Estimates, from a fitted model

For each compound: ML-estimated band gap [electron volts]; ML-estimated Debye temperature θ_D [K]; ML-estimated ion-clamped dielectric constant
Ba$_8$Mn$_{12}$Al$_{10}$O$_{41}$ 2.0, 418, 3.78
K2Ba3(V2O7)2 3.1, 293, 3.27
In$_{0.02}$Ga$_{0.98}$As 1.4, 339, 11.0
Fe$_7$O$_5$F$_{11}$ 3.1, 460, 3.55
RbNa$_3$Se$_2$ [P$\bar{3}$m1] 2.6, 231, 3.57
SiH$_8$V$_6$N$_4$F$_6$ 2.2, 493, 3.76
InGeSbSe 0.58, 183, 11.8
CeCu3As2S8 1.5, 257, 7.7